None of the values below was calculated or measured; each is a machine-learned estimate of what the named method would yield. Some random noise has been added.

According to ML-HSE06, the interstitial trapping energy for the vacancy-centred Se3V cluster in germanium with Mo at an interstitial site attached (remark: all defects neutral) equals 2.0 eV.
For the interface segregation energy (lowest-energy interface site minus semiconductor bulk site) of the N_Si substitutional defect at the boundary between Si(001) and a film of amorphous La2O3 (remark: an idealized interface; a learned potential made the glass), ML-r2SCAN yields -1.2 eV.
We report the ML-HSE06 defect-pair binding energy (all species neutral, positive for attraction) for the nearest-neighbour configuration of the Ca-on-Ti substitution and the Fe interstitial in anatase TiO2 as about 3.8 eV.
Property: neutral binding energy (referenced to the two isolated neutral defects, positive if pairing is favoured); system: the 1NN complex of interstitial Fe with one Mg atom in place of a host Ge atom in germanium; ML-HSE06 value: about 1.8 eV.
In the case of an interface holding an amount of S equivalent to 0.78 ML between In(101) and TeO2(101) (paratellurite structure) (remark: not checked against measurements), the relaxed work of separation from ML-r2SCAN is about 0.4 J/m².
The ML-r2SCAN functional places the minimum segregation energy (interface minus semiconductor interior, at the most favourable site) for substitutional B in the interfacial region of PtGe2/Ge(111) (remark: an idealized interface) at -0.1 eV.
The ML-r2SCAN+rVV10 value of the impurity-modified work of separation for the Ir(111)/Al-ended Ti3AlC2(0001) (312 MAX structure) junction incorporating C at 0.89 monolayer coverage (remark: this method has passed no lab check, and failed one on pairs that react) is about 1.8 J/m2.
